Estimated by a model fitted to DFT

orthorhombic Ni3B (010) on top of monoclinic MgGeO3 (110)
functional: estimated r2SCAN+rVV10
remark: this method failed a lab check: work of separation
ideal work of separation (W_sep): 1.47 J/m²

cubic Nb3Sn (110) on top of tetragonal TiGa3 (112)
functional: estimated r2SCAN+rVV10
ideal work of separation (W_sep): 4.15 J/m²

3C-Ag (111) on top of cubic Yb (110)
functional: estimated r2SCAN+rVV10
ideal work of separation (W_sep): 1.86 J/m²

P42/mcm AgTaF6(001) on P43212 ZnP2(001)
functional: estimated r2SCAN+rVV10
ideal work of separation (W_sep): 0.8 J/m²

SiC (110) (zinc blende type) covered by Cu (111)
functional: estimated r2SCAN+rVV10
remark: this method failed its lab check
separation work: 2.83 J/m²

bcc Cs (100) on top of B2 TmTl (111)
functional: estimated r2SCAN+rVV10
ideal work of separation (W_sep): 0.83 J/m²

bixbyite-type Pr2O3 (100) on top of scheelite-type SrZnF4 (001)
functional: estimated r2SCAN+rVV10
ideal work of separation (W_sep): 1.06 J/m²

B2 HoHg (111) on top of rhombohedral YOF (0001)
functional: estimated r2SCAN+rVV10
remark: this method failed a lab check: work of separation
ideal work of separation (W_sep): 0.87 J/m²

Pm-3m Ba3SnO(100) on Fm-3m Rh2P(110)
functional: estimated r2SCAN+rVV10
ideal work of separation (W_sep): 1.99 J/m²

TaN (11−20) (ε-TaN type) covered by Sr (001)
functional: estimated r2SCAN+rVV10
remark: this method has passed no lab check, and failed one on pairs that react
separation work: 1.9 J/m²

Fddd TiSi2(001) on Fm-3m LaH2(111)
functional: estimated r2SCAN+rVV10
ideal work of separation (W_sep): 1.93 J/m²

TaN-terminated TaN (11−21) (ε-TaN type) covered by Rh (001)
functional: estimated r2SCAN+rVV10
remark: this method has passed no lab check, and failed one on pairs that react
separation work: 4.33 J/m²

hexagonal MgB2 (10-10) on top of cubic Mg2Si (110)
functional: estimated r2SCAN+rVV10
remark: this method failed a lab check: work of separation
ideal work of separation (W_sep): 2.66 J/m²

413 MAX phase AlTi4N3 (0001) on top of trigonal MgO2H2 (0001)
functional: estimated r2SCAN+rVV10
remark: this method failed a lab check: work of separation
ideal work of separation (W_sep): 0.73 J/m²

Ti-terminated Mn5Si3-structured Ti5Si3 (10−11) covered by La (001)
functional: estimated r2SCAN+rVV10
remark: this method has passed no lab check, and failed one on pairs that react
separation work: 2.56 J/m²

orthorhombic Cu2SnTe3 (101) on top of rhombohedral Bi4Se3 (0001)
functional: estimated r2SCAN+rVV10
ideal work of separation (W_sep): 0.46 J/m²

oP10-CrB4 (001) on top of hexagonal Mo2GaC (0001)
functional: estimated r2SCAN+rVV10
ideal work of separation (W_sep): 5.63 J/m²

cubic VN (100) on top of cubic HoTl (100)
functional: estimated r2SCAN+rVV10
ideal work of separation (W_sep): 2.56 J/m²

P63/mmc Co(0001) on Fd-3m ZrMo2(100)
functional: estimated r2SCAN+rVV10
ideal work of separation (W_sep): 4.02 J/m²

rhombohedral KLaO2 (0001) on top of cubic SrF2 (111)
functional: estimated r2SCAN+rVV10
ideal work of separation (W_sep): 0.16 J/m²

P4/mmm TiAl(101) on P-3m1 PtSe2(0001)
functional: estimated r2SCAN+rVV10
ideal work of separation (W_sep): 1.52 J/m²

cubic Fe (100) on top of hexagonal MoS2 (0001)
functional: estimated r2SCAN+rVV10
remark: this method failed a lab check: work of separation
ideal work of separation (W_sep): 1.75 J/m²

orthorhombic SrSn (111) on top of orthorhombic Ru5Si3 (010)
functional: estimated r2SCAN+rVV10
ideal work of separation (W_sep): 2.41 J/m²

P63/mmc MnAs(10-10) on Fm-3m Al(100)
functional: estimated r2SCAN+rVV10
ideal work of separation (W_sep): 1.55 J/m²